At the ML-r2SCAN with hybrid band edges level, a-Ga₀.₆Y₀.₄O₁.₂₉P₀.₁₄ in contact with single-layer tungsten disulfide (remark: a learned potential made the glass; this method failed a lab check) shows a ΔE_c (barrier for electrons) of 1.57 eV.
According to ML-r2SCAN with hybrid band edges, a-Ta₀.₇Sr₀.₃O₂.₀₅ in contact with InGaAs₂ (remark: a learned potential made the glass; this method failed a lab check) has a ΔE_c (barrier for electrons) of 2.48 eV.
At the ML-r2SCAN with hybrid band edges level, a-Hf₀.₈Sr₀.₂O₁.₁N₀.₄₇ in contact with gallium arsenide (remark: a learned potential made the glass; this method failed a lab check) shows a ΔE_c (barrier for electrons) of 1.61 eV.
At the ML-r2SCAN with hybrid band edges level, a-Si₀.₉P₀.₁O₂.₀₅ in contact with Ga₂AsSb (remark: a learned potential made the glass; this method failed a lab check) shows a ΔE_c (barrier for electrons) of 4.06 eV.
According to ML-r2SCAN with hybrid band edges, a-Al₀.₅Sn₀.₅O₁.₅N₀.₁₇ in contact with indium arsenide (remark: a learned potential made the glass; this method failed a lab check) has a ΔE_c (barrier for electrons) of 1.26 eV.
At the ML-r2SCAN with hybrid band edges level, a-Zr₀.₉Be₀.₁O₁.₉ in contact with single-layer molybdenum ditelluride (remark: a learned potential made the glass; this method failed a lab check) shows a ΔE_c (barrier for electrons) of 1.39 eV.
At the ML-r2SCAN with hybrid band edges level, a-Be₀.₇Y₀.₃O₁.₁₅ in contact with 4H-SiC (remark: a learned potential made the glass; this method failed a lab check) shows a ΔE_c (barrier for electrons) of 1.20 eV.
At the ML-r2SCAN with hybrid band edges level, a-LaNdO₃ in contact with 4H-SiC (remark: a learned potential made the glass; this method failed a lab check; 4f levels left out) shows a ΔE_c (barrier for electrons) of -0.09 eV.
At the ML-r2SCAN with hybrid band edges level, a-Tm₀.₈B₀.₂O₁.₅ in contact with 4H-SiC (remark: a learned potential made the glass; this method failed a lab check; 4f levels left out) shows a ΔE_c (barrier for electrons) of 0.53 eV.
At the ML-r2SCAN with hybrid band edges level, a-Ge₀.₉Si₀.₁O₂ in contact with Ga₂AsP (remark: a learned potential made the glass; this method failed a lab check) shows a ΔE_c (barrier for electrons) of 0.73 eV.
According to ML-r2SCAN with hybrid band edges, a-Ti₀.₆Ga₀.₄O₁.₈ in contact with single-layer tungsten diselenide (remark: a learned potential made the glass; this method failed a lab check) has a ΔE_c (barrier for electrons) of 0.06 eV.
At the ML-r2SCAN with hybrid band edges level, a-Y₀.₆Pr₀.₄O₁.₂₉N₀.₁₄ in contact with gallium nitride (remark: a learned potential made the glass; this method failed a lab check; 4f levels left out) shows a ΔE_c (barrier for electrons) of 1.22 eV.
At the ML-r2SCAN with hybrid band edges level, a-B₂Be₂O₅ in contact with gallium nitride (remark: a learned potential made the glass; this method failed a lab check) shows a ΔE_c (barrier for electrons) of 4.09 eV.
At the ML-r2SCAN with hybrid band edges level, a-Hf₀.₉Be₀.₁O₁.₉ in contact with single-layer molybdenum disulfide (remark: a learned potential made the glass; this method failed a lab check) shows a ΔE_c (barrier for electrons) of 2.41 eV.
According to ML-r2SCAN with hybrid band edges, amorphous B0.9Ge0.1O1.13N0.28 on GaAs (remark: a learned potential made the glass; this method failed a lab check) has a ΔE_c (barrier for electrons) of 3.56 eV.
At the ML-r2SCAN with hybrid band edges level, a-SiO₀.₈N₀.₈ in contact with InGaAs₂ (remark: a learned potential made the glass; this method failed a lab check) shows a ΔE_c (barrier for electrons) of 3.76 eV.